A fitted model's guesses

crystal  symmetry  case  functional  result
Al4Ga4Si3Ge3O24  P21/c  at 300 K  ML-DFT-r2SCAN  isotopically pure lattice thermal conductivity 13.7 W/(m K)
MgCdSe$_{2}$  C2  temperature: 300  ML-r²SCAN+rVV10  mean lattice thermal conductivity with one isotope of each element at 300 K by the Boltzmann equation in r2SCAN 4.9 W/(m K)
RaSrCaSeO$_{6}$  F$\bar{4}$3m  -  ML-DFT-r2SCAN  mean lattice thermal conductivity with one isotope of each element at 300 K by the Boltzmann equation in r2SCAN 2.15 W/(m K)
Ni$_{2}$BO$_{2}$N  Cmc2$_{1}$  temperature: 300  ML-DFT-r2SCAN  mean lattice thermal conductivity with one isotope of each element at 300 K by the Boltzmann equation in r2SCAN 14.6 W/(m K)
Ag$_{2}$ZnO$_{4}$  Fddd  -  ML-DFT-r2SCAN  mean lattice thermal conductivity with one isotope of each element at 300 K by the Boltzmann equation in r2SCAN 11.5 W/(m K)
Na5AgGe2S7  C2/c  temperature: 300  ML-r²SCAN+rVV10  mean lattice thermal conductivity with one isotope of each element at 300 K by the Boltzmann equation in r2SCAN 0.52 W/(m K)
Ba$_{2}$GaRuO$_{6}$  Fm$\bar{3}$m  temperature: 300 K  ML-DFT-r2SCAN  isotopically pure lattice thermal conductivity 7.7 W/(m K)
CsNa2KRe4Te10  R3  temperature: 300  ML-r²SCAN+rVV10  mean lattice thermal conductivity with one isotope of each element at 300 K by the Boltzmann equation in r2SCAN 0.311 W/(m K)
RuP2  Pnnm  at 300 K  ML-DFT-r2SCAN  isotopically pure lattice thermal conductivity 50 W/(m K)
HFePO$_{4}$  Pnma  temperature: 300 K  ML-r²SCAN+U  isotopically pure lattice thermal conductivity 3.8 W/(m K)
LiAgBr$_{2}$  P$\bar{4}$m2  -  ML-r²SCAN+rVV10  mean lattice thermal conductivity with one isotope of each element at 300 K by the Boltzmann equation in r2SCAN 0.85 W/(m K)
Sr$_{4}$Na$_{2}$NiCd$_{3}$V$_{6}$O$_{24}$  C2/c  temperature: 300  ML-DFT-r2SCAN  mean lattice thermal conductivity with one isotope of each element at 300 K by the Boltzmann equation in r2SCAN 1.22 W/(m K)
BaAgP3O9  P212121  -  ML-DFT-r2SCAN  mean lattice thermal conductivity with one isotope of each element at 300 K by the Boltzmann equation in r2SCAN 0.91 W/(m K)
FeCr$_{2}$AlO$_{6}$  R3  temperature: 300 K  ML-DFT-r2SCAN  isotopically pure lattice thermal conductivity 20.3 W/(m K)
C$_{32}$H$_{32}$N$_{2}$  P$\bar{1}$  temperature: 300 K  ML-DFT-r2SCAN  isotopically pure lattice thermal conductivity 1.68 W/(m K)
GeS$_{2}$  P2$_{1}$/c  temperature: 300  ML-DFT-r2SCAN  mean lattice thermal conductivity with one isotope of each element at 300 K by the Boltzmann equation in r2SCAN 1.16 W/(m K)